ordered Ge$_{0.5}$Si$_{0.5}$O$_2$(100) (space group C222$_1$, orthorhombic), from the bulk band edges
functional: ML-HSE06
ionization potential (IP): 9.96 eV

Y$_3$MoN$_5$(10$\bar{1}$) (space group P2$_1$/m, monoclinic), from the bulk band edges
functional: ML-HSE06
ionization potential (IP): 4.40 eV

RaTa$_2$O$_6$(100) (space group Pmma, orthorhombic), from the bulk band edges
functional: ML-r²SCAN
ionization potential (IP): 5.87 eV

CdSiAs$_2$ (cadmium silicon arsenide) (space group I$\bar{4}$2d, tetragonal), (001) slab, from the bulk band edges
functional: ML-r2SCAN+rVV10
ionization potential (IP): 5.36 eV

Mg$_3$Sn$_2$O$_7$(111) (space group Cmcm, orthorhombic), from the bulk band edges
functional: ML-r²SCAN
ionization potential (IP): 6.75 eV

Sr3VSe5 (space group Pnma), (100) surface, from the bulk band edges
functional: ML-r2SCAN+rVV10
ionization potential (IP): 4.19 eV

C$_{14}$H$_{16}$SnAs$_2$O$_6$S(100) (space group C2/c, monoclinic), from the bulk band edges
functional: ML-HSE06
ionization potential (IP): 5.71 eV

Sn$_2$MoO$_5$(010) (space group P2$_1$/c, monoclinic), from the bulk band edges
functional: ML-r2SCAN+rVV10
ionization potential (IP): 6.13 eV

SrBiO$_2$F(100) (space group P2$_1$/m, monoclinic), from the bulk band edges
functional: ML-r²SCAN
ionization potential (IP): 5.63 eV

Na$_3$VO$_4$ (sodium orthovanadate) (space group C2/c, monoclinic), (11$\bar{1}$) slab, from the bulk band edges
functional: ML-HSE06
ionization potential (IP): 6.21 eV

LaY$_7$N$_8$O$_8$(111) (space group Cm, monoclinic), from the bulk band edges
functional: ML-r²SCAN
ionization potential (IP): 3.76 eV

InSbS$_3$(001) (space group P2$_1$/m, monoclinic), from the bulk band edges
functional: ML-HSE06
ionization potential (IP): 6.16 eV

BaTm$_2$ZnO$_5$(111) (space group Pnma, orthorhombic), from the bulk band edges
functional: ML-r²SCAN
remark: 4f levels left out
ionization potential (IP): 4.64 eV

KLa4CuO8 (space group Cmmm), (111) surface, from the bulk band edges
functional: ML-HSE06
ionization potential (IP): 5.81 eV

NaB$_4$F$_{13}$(100) (space group I$\bar{4}$, tetragonal), from the bulk band edges
functional: ML-r²SCAN
ionization potential (IP): 10.65 eV

orthorhombic silver gallium sulfide(110), from the bulk band edges
functional: ML-HSE06
ionization potential (IP): 6.70 eV

KDy(CO3)2 (space group C2/c), (110) surface, from the bulk band edges
functional: ML-HSE06
remark: 4f levels left out
ionization potential (IP): 7.96 eV

Mg4In2O6(O2) (space group P21/c), (100) surface, from the bulk band edges
functional: ML-r²SCAN
ionization potential (IP): 5.99 eV

Nd$_7$S$_6$I$_9$(001) (space group P2/c, monoclinic), from the bulk band edges
functional: ML-r2SCAN+rVV10
remark: 4f levels left out
ionization potential (IP): 6.25 eV

TaNbSi$_2$N$_6$(100) (space group Pbcn, orthorhombic), from the bulk band edges
functional: ML-r²SCAN
ionization potential (IP): 6.55 eV

LuBiO$_3$(11$\bar{2}$0) (space group R$\bar{3}$c, rhombohedral), from the bulk band edges
functional: ML-r²SCAN
ionization potential (IP): 5.53 eV

CsRb$_5$BaSi$_8$O$_{20}$(010) (space group Cm, monoclinic), from the bulk band edges
functional: ML-HSE06
ionization potential (IP): 6.42 eV

LiCrO$_2$ (lithium chromium oxide) (space group Pna2$_1$, orthorhombic), (010) slab, from the bulk band edges
functional: ML-r²SCAN
ionization potential (IP): 4.92 eV

Sr$_2$CoGaO$_5$(310) (space group Cmc2$_1$, orthorhombic), from the bulk band edges
functional: ML-r²SCAN
ionization potential (IP): 4.91 eV